Machine-learning estimates, not calculations

| compound | symmetry | case | functional | remark | result |
|---|---|---|---|---|---|
| BN | F-43m | Co migration by the interstitial mechanism, zinc-blende, charge +1 | surrogate DFT-r2SCAN | - | migration barrier 1.32 eV |
| wurtzite zinc oxide | P6<sub>3</sub>mc, no. 186 | strontium substitutional on zinc paired with an oxygen antisite on the zinc site (Sr<sub>Zn</sub>–O<sub>Zn</sub>) | surrogate DFT-HSE06 | - | pairing energy (positive means attraction) for Fermi level at the valence band maximum 0.88 eV |
| baddeleyite-type hafnium oxide | - | yttrium substitutional on hafnium paired with a selenium substitutional on oxygen (Y<sub>Hf</sub>–Se<sub>O</sub>) | estimated DFT-HSE06 | shallow levels aren't counted | (+/-) charge transition level above the VBM 2.12 eV |
| zinc-blende cadmium telluride | F-43m, no. 216 | interstitial chlorine atom paired with an iodine substitutional on tellurium (Cl<sub>i</sub>–I<sub>Te</sub>) | ML-DFT-HSE06 | - | pairing energy (positive means attraction) for Fermi level in the middle of the gap 0.54 eV |
| rutile GeO2 | P42/mnm | B on Ge's site next to Te on O's site | estimated DFT-HSE06 | - | pairing energy (positive means attraction) for neutral pair from neutral constituents 2.57 eV |
| monoclinic zirconia | P2<sub>1</sub>/c, no. 14 | vacancy on the oxygen sublattice paired with a boron substitutional on zirconium (V<sub>O</sub>–B<sub>Zr</sub>) | ML-predicted DFT-HSE06 | - | pairing energy (positive means attraction) for neutral pair from neutral constituents 4.01 eV |
| zinc-blende SiGe | F-43m, no. 216 | interstitial sodium atom paired with an interstitial potassium atom (Na<sub>i</sub>–K<sub>i</sub>), an ordered alloy | ML-estimated DFT-HSE06 | - | pairing energy (positive means attraction) for (K<sub>i</sub>–Na<sub>i</sub>)[2+] formed from K<sub>i</sub>[+] + Na<sub>i</sub>[+] -0.21 eV |
| alpha-quartz SiO2 | P3221 | Re on Si's site next to interstitial Na | surrogate DFT-HSE06 | shallow levels aren't counted | acceptor ionization energy (0/-) 7.02 eV |
| sapphire (alumina) | - | tin substitutional on aluminum paired with a tin substitutional on aluminum (Sn<sub>Al</sub>–Sn<sub>Al</sub>) | ML-estimated DFT-HSE06 | - | pairing energy (positive means attraction) for neutral pair from neutral constituents 1.2 eV |
| 3C-SiC | F-43m | vacancy of Si next to interstitial K | ML-predicted DFT-HSE06 | - | pairing energy (positive means attraction) for (V<sub>Si</sub>–K<sub>i</sub>)[0] formed from V<sub>Si</sub>[-] + K<sub>i</sub>[+] 2.03 eV |
| TiO2 | I41/amd | Lu migration by the interstitial mechanism, anatase, charge +3 | ML-DFT-r2SCAN | - | migration barrier 1.5 eV |
| diamond cubic Si | Fd-3m | interstitial Cr next to interstitial Fe | ML-DFT-HSE06 | - | pairing energy (positive means attraction) for (Cr<sub>i</sub>–Fe<sub>i</sub>)[0] formed from Cr<sub>i</sub>[0] + Fe<sub>i</sub>[0] 0.56 eV |
| hexagonal La2O3 | P-3m1 | Re on La's site next to Sr on La's site | estimated DFT-HSE06 | - | pairing energy (positive means attraction) for (Re<sub>La</sub>–Sr<sub>La</sub>)[+] formed from Re<sub>La</sub>[2+] + Sr<sub>La</sub>[-] 0.41 eV |
| IGZO | P2/m, no. 10 | tantalum substitutional on indium paired with an aluminum substitutional on indium (Ta<sub>In</sub>–Al<sub>In</sub>), an ordered alloy | ML-estimated DFT-HSE06 | - | pairing energy (positive means attraction) for neutral pair from neutral constituents 0.09 eV |
| wurtzite gallium nitride | P6<sub>3</sub>mc, no. 186 | carbon substitutional on gallium paired with an arsenic substitutional on gallium (C<sub>Ga</sub>–As<sub>Ga</sub>) | ML-estimated DFT-HSE06 | shallow levels aren't counted | (3+/+) charge transition level above the VBM 1.79 eV |
| AlAs | F-43m | Si migration by the interstitial mechanism, zinc-blende, charge 0 | ML-estimated DFT-HSE06 | - | migration barrier 0.89 eV |